ML-DFT-r2SCAN gives amorphous Mo73B19Cr4Si4 (remark: a learned potential made the glass; the modulus is about 15% above a fully relaxed glass's) an elastic modulus (E) of 209 GPa. ML-DFT-r2SCAN gives MnInPtS5 in Imma an ε<sub>s</sub> of 16. ML-DFT-HSE06 gives monoclinic ScNbAs<sub>2</sub>O<sub>12</sub>S in Cc, monoclinic an estimated energy gap of 4.6 eV. ML-DFT-r2SCAN predicts that the (11-20) surface of Sr4RuO6 in R-3c (from the bulk band edges) has an IP of 2.3 eV. ML-DFT-r2SCAN gives Ni7Al in R-3m a shear modulus μ of 98 GPa. an ML model of a learned potential predicts that amorphous Sr<sub>0.59</sub>Si<sub>0.41</sub>O<sub>1.079</sub>N<sub>0.221</sub> has a mass density ρ<sub>m</sub> of 3.9 g/cm³. ML-DFT-r2SCAN predicts that the (120) surface plane of orthorhombic La<sub>9</sub>Al<sub>4</sub>Y<sub>11</sub> in Cmmm, orthorhombic has an electron work function of 3.1 eV. ML-HSE06 + SOC gives GaSb<sub>0.375</sub>As<sub>0.625</sub>/InP<sub>0.625</sub>As<sub>0.375</sub> on a (001) In<sub>0.232</sub>Ga<sub>0.768</sub>As substrate (remark: this method failed a lab check) an E<sub>c</sub>(InAs<sub>0.375</sub>P<sub>0.625</sub>) - E<sub>c</sub>(GaAs<sub>0.625</sub>Sb<sub>0.375</sub>) of -0.3 eV. ML-DFT-HSE06 gives K5Li5N2Cl4 in P-6 an ion-clamped dielectric constant of 3.0. ML-DFT-HSE06 predicts that orthorhombic BiAlCdTe in Pca2<sub>1</sub>, orthorhombic has an estimated energy gap of 1.0 eV. ML-HSE06 + SOC predicts that In<sub>0.8125</sub>Ga<sub>0.1875</sub>As<sub>0.5625</sub>P<sub>0.4375</sub>/In<sub>0.5</sub>Al<sub>0.3125</sub>Ga<sub>0.1875</sub>As on a (001) InP substrate (remark: this method failed a lab check) has an E<sub>v</sub>(In<sub>0.8125</sub>Ga<sub>0.1875</sub>As<sub>0.5625</sub>P<sub>0.4375</sub>) - E<sub>v</sub>(In<sub>0.5</sub>Al<sub>0.3125</sub>Ga<sub>0.1875</sub>As) of 0.0 eV. ML-r2SCAN+rVV10 gives monoclinic InSbTe<sub>3</sub> in P2/m, monoclinic a formation energy per atom of -0.2 eV per atom. ML-r2SCAN with HSE06 band edges predicts that a TaPt<sub>3</sub>/Ga<sub>2</sub>AsP(110) stack (remark: this method failed a lab check) has an electron injection barrier of 1.0 eV. ML-DFT-HSE06 gives the (150) surface plane of orthorhombic GaSr<sub>2</sub>SbS<sub>5</sub> in Cmc2<sub>1</sub>, orthorhombic (from the bulk band edges) an IP of 5.3 eV. ML-r2SCAN+rVV10 with HSE06 band edges gives a hexagonal Ti<sub>2</sub>AlC(0001) contact on cubic CuCl(110) (remark: this method failed a lab check) an electron injection barrier of 0.8 eV. ML-r2SCAN+rVV10 predicts that the PtTe–monolayer PtTe<sub>2</sub> interface has a W<sub>ad</sub> (unrelaxed) of 0.4 J/m^2.